Compound  Symmetry  System  Theory  Lattice contribution to thermal conductivity in the isotopically pure limit [W/m·K]
tetragonal ZnAl<sub>2</sub>SnN<sub>4</sub>  I-4  at 300 K  ML-DFT-r2SCAN  56